orthorhombic Sr$_2$CuAl(001) [No. 38]
functional: ML-RPBE
adsorption energy of H by RPBE: -0.46 eV

PtTe$_2$/GaAs (001) Schottky contact
functional: ML-DFT (r2SCAN)
interface energy: 0.65 J/m²

tetragonal Co$_3$Cu$_5$In$_{16}$ [No. 89]
functional: ML-DFT (r2SCAN)
mean linear thermal expansion at 300 K: 17.9 ppm/K

film of Cd (0001) on orthorhombic perovskite-type NaTaO$_3$ (120)
functional: ML-r²SCAN+rVV10
remark: this method failed a lab check
work of separation: 0.35 J/m²

W3N5 [C2/m], neutral N vacancy, N-rich
functional: ML-DFT (r2SCAN)
defect formation energy: 1.67 eV

Mo4PdAu [P2/m], (301) surface
functional: ML-DFT-PBEsol
work function: 4.75 eV

SiO$_2$/HfO$_2$ (amorphous, oxide dipole layer with Ba/U = 50/50)
functional: ML-DFT (r2SCAN)
remark: a learned potential made the glass; this method failed a lab check; the HfO2 is largely crystalline
threshold shift: -0.599 V

triclinic Sc$_7$MoB$_{24}$O$_{48}$ [No. 1], neutral vacant oxygen site (VO), O-rich
functional: ML-DFT (r2SCAN)
defect formation energy: 5.91 eV

La3O2N [Fddd]
functional: ML-DFT (r2SCAN)
remark: without LO-TO splitting
top optical phonon: 428 cm-1

film of cubic AcH$_2$ (110) on ErTa (100) [Pm$\bar{3}$m]
functional: ML-r²SCAN+rVV10
remark: this method failed a lab check
work of separation: 1.61 J/m²

orthorhombic alumina [No. 33], substitutional titanium impurity at the aluminum site (TiAl)
functional: ML-r²SCAN with HSE06 band edges
remark: further charges may be stable
transition level above valence band (0/-1): 6.29 eV

WN/GaN (10$\bar{1}$0) Schottky contact
functional: ML-r²SCAN with HSE06 band edges
remark: this method failed a lab check
electron barrier: 0.70 eV